Calculated results with some random noise added

approximate hybrid DFT (HSE06) gives the fluorine-scandium pair (FO–ScHf) in o-HfO2 (Pca21) a pairing energy (F(O)^{-1} + Sc(Hf)^{-1} -> (F(O)-Sc(Hf))^{-2}, positive if bound) of 0.3 eV.
approximate hybrid DFT (HSE06) predicts that the nitrogen-silicon pair (NO–SiZr) in m-ZrO2 (remark: N_O–Si_Zr(+4) has rearranged away from the named sites) has a pairing energy (N(O)^{+4} + Si(Zr)^{0} -> (N(O)-Si(Zr))^{+4}, positive if bound) of 1.97 eV.
approximate hybrid DFT (HSE06) gives a vacancy of C next to a vacancy of C in 3C-SiC (F-43m) a pairing energy (v(C)^{+2} + v(C)^{+2} -> (v(C)-v(C))^{+4}, positive if bound) of -1.11 eV.
approximate hybrid DFT (HSE06) predicts that Sn on C's site next to Sn on C's site in C (Fd-3m) (remark: Sn_C–Sn_C(+2) may not be converged) has a pairing energy (Fermi energy at the valence band edge, positive if bound) of -1.17 eV.